triclinic CrCoO3 (P-1) / ML-r²SCAN+U and HSE06 / static k value: 12
rhombohedral Cu2Co3Ni3 (R3m), (0001) slab / ML-DFT-r2SCAN / meta-GGA (r2SCAN) adsorption energy for *F: -0.5 eV
VGe2/InAlAs2(001) / ML-r²SCAN with HSE06 band edges (remark: this method failed a lab check) / Φ_Bn: 0.6 eV
Cu(110)/1L SnS2 junction / ML-r²SCAN+rVV10 with HSE06 band edges (remark: this method failed a lab check) / Φ_Bn: 0.6 eV
amorphous Si65Mg19Sc16 oxynitride with 14% N / ML-DFT-HSE06 (remark: a learned potential made the glass) / predicted bandgap energy with band tails included: 4.7 eV
InSb0.125As0.875/CdSe interface (substrate: InAs(001)) / ML-HSE06 + spin-orbit coupling (remark: this method failed a lab check) / conduction-band offset (CdSe minus InAs0.875Sb0.125): 0.3 eV
Sr(111) on MoO2(010) / ML-r²SCAN+rVV10 (remark: this method failed a lab check) / interface separation energy: 2.3 J m-2
IrTe2/4H-SiC(0001) / ML-r²SCAN with HSE06 band edges (remark: this method failed a lab check) / Φ_Bn: 1.3 eV
Y2RhSi3 (Fmmm) / ML-r²SCAN, quasi-harmonic to first order / α_V/3 at 300 K (r2SCAN): 8 ppm/K
orthorhombic Mg5Ag5La2 (Pmmm) / ML-DFT-r2SCAN / predicted band gap: 0.0 eV
Tm2BeS4 (Pnma), (100) surface, from the bulk band edges / ML-DFT-HSE06 (remark: 4f levels left out) / ionisation energy: 7.1 eV
CrTiBr6 (P-4) / ML-r²SCAN+U / electron effective mass: 5 m0
ZnTe/In0.1875Al0.8125As on InP(001) / ML-HSE06 + spin-orbit coupling (remark: this method failed a lab check) / valence-band offset (ZnTe minus In0.1875Al0.8125As): 0.4 eV
bilayer WS2 (group 160) / ML-r²SCAN+rVV10 (remark: this method failed a lab check) / separation energy per unit area: 0.34 J m-2
Tl2CuCdYTe4 (P3m1), temperature: 300 / ML-DFT-r2SCAN / Tr(κ_L)/3 of the isotopically pure material at 300 K (BTE, r2SCAN functional): 0.6 W/m·K
amorphous GeAsSeS (atomic ratio Ge:As:Se:S = 21:8:25:46) / ML-DFT-HSE06 (remark: a learned potential made the glass) / predicted energy gap excluding band tails: 2.8 eV
TiGe2(010)/Pt6Si5(001) stack / ML-r²SCAN+rVV10 (remark: this method failed a lab check) / work of separation per unit area: 2.7 J m-2
orthorhombic NiCaSb (Pnma) / ML-DFT-r2SCAN / bulk modulus: 74 GPa
TaN(10-10) (P-62m)/MnSb(10-10) stack / ML-r²SCAN+rVV10 (remark: this method failed a lab check) / work of separation per unit area: 2.3 J m-2
Zr2InRh (P4/mmm) / ML-DFT-r2SCAN / ΔE_f: -0.6 eV atom⁻¹
HoMn2O4 (P2/m) / ML-r²SCAN+U (remark: without LO-TO splitting) / ω_max(Γ): 602 1/cm
I4/mmm SrGa4(112) on Cmc21 Mg2AsN3(100) / ML-r²SCAN+rVV10 with HSE06 band edges (remark: this method failed a lab check) / Φ_Bn: 1.7 eV
trigonal Bi2InScO8 (P-3m1), (0001) slab, from the bulk band edges / ML-r²SCAN+U / ionisation energy: 8.4 eV
triclinic C13H22SSi2 (P-1) / ML-r²SCAN+rVV10 / hole mass: 8 m0
trigonal BiNaRbCs (P-3m1) / ML-DFT-r2SCAN / static k value: 13
monoclinic Ni2Cr2MnO2F10 (C2) / ML-r²SCAN+U / electron effective mass: 11 m0
tetragonal Ag3In3Mg6Ge4Te13S3 (I-42m), Ag_Mg / ML-DFT-HSE06 (remark: further charges may be stable) / (0/-) defect level above the top of the valence band: 0.1 eV
P63/mmc Ti2GaN(10-10) on P6/mmm YCu5(10-10), fit 2 / ML-r²SCAN+rVV10 (remark: this method failed a lab check) / work of separation per unit area: 2.2 J m-2
Mg5ZnPdO8 (Immm) / ML-DFT-HSE06 / predicted band gap: 2.8 eV
orthorhombic Al2InAs3 (Cmc21), In_As, at the chemical potential limit most favorable to the defect / ML-r²SCAN with HSE06 band edges (remark: further charges may be stable) / defect formation enthalpy with the Fermi energy at midgap: 2.6 eV
Au(100)/Sr3BiN(110) Schottky contact / ML-r²SCAN+rVV10 with HSE06 band edges (remark: this method failed a lab check) / Φ_Bn: 0.8 eV
rhombohedral RhCo2Zn11La2 (R-3m) / ML-DFT-r2SCAN / intraband plasma frequency: 2.6 eV